These calculated values have been blurred a little, so none is exact.

The table lists the approximate HSE06 2D migration barrier in the (0 0 1) plane for interstitial Co diffusion in wurtzite gallium nitride (q = +1, unpaired electrons: 2) as about 1.07 eV.
With the approximate HSE06 functional, the 3D migration barrier for interstitial Hf diffusion in tetragonal strontium titanate (q = +3, unpaired electrons: 1) works out to 3.07 eV.
The table lists the approximate HSE06 2D migration barrier in the (0 0 1) plane for B migration by the interstitial mechanism in AlN (P63mc, wurtzite, charge +3) as about 1.24 eV.
The approximate r2SCAN functional places the 3D migration barrier for interstitial Si diffusion in cuprite cuprous oxide (q = 0) (remark: The search reached its limit of time before it had tried every likely hop, so a lower path is likelier than usual; The lowest form's or the saddle's largest moves, in the smaller cell and then in HSE06, add up to over 0.8 Å, so HSE06's value is less sure) at 2.6 eV.
The predicted 3D migration barrier for interstitial Cr diffusion in 3C-silicon carbide (q = +1, unpaired electrons: 5), using approximate HSE06, is about 3.05 eV.
This section concerns interstitial Ag diffusion in α-quartz germanium dioxide (q = +1), whose migration barrier along [0 0 1] in approximate r2SCAN is about 0.12 eV.
The short answer is that the approximate r2SCAN migration barrier along [0 0 1] for P migration by the interstitial mechanism in TiO2 (P42/mnm, rutile, charge +5) (remark: In r2SCAN a form with the displaced host atom further from the guest, or the host further rearranged, lies up to 0.5 eV below the lowest compact form) is about 1.2 eV.
The approximate HSE06 3D migration barrier for interstitial Co diffusion in tetragonal strontium titanate (q = +3, unpaired electrons: 2) (remark: If the spin changes on the way, to 4 unpaired electrons, the barrier in HSE06 could be as low as 1.76 eV) is about 1.74 eV.
In the case of interstitial S diffusion in β-gallium oxide (q = 0), the migration barrier along [0 1 0] from approximate HSE06 is 0.82 eV.
According to approximate HSE06, the migration barrier along [1 -1 0] for interstitial F diffusion in rutile titanium dioxide (q = +1) (remark: At the highest saddle the closed shell isn't the lowest electronic state) equals about 2.89 eV.
For B-vacancy-assisted migration of B-site Si in zinc-blende boron nitride (q = -2), the approximate HSE06 3D migration barrier is about 3.5 eV.
In the approximate r2SCAN description of interstitial Cr diffusion in ordered zinc-blende InGaAs2 (q = +1, unpaired electrons: 5), the 2D migration barrier in the (0 0 1) plane is 0.4 eV.
Using approximate r2SCAN, we find that the migration barrier along [1 0 1] for interstitial Ta diffusion in monoclinic zirconia (q = +2, unpaired electrons: 1) is 2.2 eV.
According to approximate r2SCAN, the 3D migration barrier for Zn-vacancy-assisted migration of Zn-site Ca in zinc-blende ZnSe (q = -2) (remark: The r2SCAN search in 128 sites also met a path whose top is at only about 1.3 eV) equals 1.57 eV.
We report the approximate r2SCAN 3D migration barrier for interstitial Li diffusion in tetragonal strontium titanate (q = +1) as about 0.72 eV.
With approximate r2SCAN, the 3D migration barrier for N migration by the interstitial mechanism in BeO (P63mc, wurtzite, charge -1) is about 1.7 eV.
